amorphous LaZrSiO$_x$N$_y$ (La:Zr:Si = 65:24:11, O:N = 94:6) by ML-r2SCAN with HSE06's shift (remark: a learned potential made the glass; this method failed a lab check) → estimated Tauc band gap 4.25 eV
bilayer TaFeSe$_3$ by ML-r2SCAN+rVV10 (remark: this method failed a lab check) → work of separation 0.315 J/m²
Ga$_2$LaSi$_4$ (001) surface (Fddd) by ML-r²SCAN → work function Φ 4.20 eV
Sr3NiRu2O9 (P-3m1) by ML-r2SCAN+U → bulk modulus B 161 GPa
Ir$_2$CuKS$_4$ (P2$_1$) by ML-HSE → estimated band gap E$_g$ 1.90 eV
silicon carbide (110) [F$\bar{4}$3m] covered by iridium(100) [Fm$\bar{3}$m] by ML-r2SCAN+rVV10 with HSE06 band edges (remark: this method failed a lab check) → n-type Schottky barrier height 0.84 eV
amorphous S$_{25}$Sb$_{29}$Se$_{24}$Te$_{22}$ by ML-r2SCAN with HSE06's shift (remark: a learned potential made the glass; this method failed a lab check) → estimated Tauc band gap 1.02 eV
In$_3$CrVSi (P3m1) by ML-r²SCAN → formation energy per atom -0.04 eV per atom
BaWSb$_2$O$_8$ (P$\bar{1}$), barium vacancy hopping, ion charge: 2, path: the easiest by ML-HSE06 on a learned potential's paths → diffusion barrier 1.90 eV
Np$_{30}$BeIn$_4$CBi$_{18}$ (10$\bar{1}$2) surface (P$\bar{3}$1m) by ML-r²SCAN → work function Φ 3.52 eV
P-3m1 Ni2In3(01-11) on Pnnm OsSb2(110) by ML-r2SCAN+rVV10 (remark: this method failed a lab check) → work of separation 1.51 J/m²
Ni(001) on LaScO3(100) (orthorhombic perovskite structure) by ML-r2SCAN+rVV10 with HSE06 band edges → n-type Schottky barrier height 2.27 eV
amorphous As66La31Al3 oxide by an ML model of a learned potential → ρ$_{mass}$ 4.53 g cm⁻³
strontium chloride hydroxide (C2/m), vacant hydrogen site (Va$_{\mathrm{H}}$), Δμ at the growth limit of lowest defect ΔH$_f$ by ML-r2SCAN+rVV10 with HSE06 band edges (remark: further charges may be stable) → formation energy (E$_F$ = E$_g$/2) 0.96 eV
RbTbSe$_2$(0001) [R$\bar{3}$m] covered by diiron boride (101) [I4/mcm] by ML-r2SCAN+rVV10 with HSE06 band edges (remark: this method failed a lab check; 4f levels left out) → n-type Schottky barrier height 2.45 eV
β-Al0.75In0.25GaO3/β-Al1.25Ga0.75O3 on β-Al1.5In0.5O3(010) by an ML model of a dielectric-dependent hybrid with spin–orbit coupling (remark: this method failed a lab check) → conduction band lineup (β-Al$_{1.25}$Ga$_{0.75}$O$_3$ measured from β-Al$_{0.75}$In$_{0.25}$GaO$_3$) 0.79 eV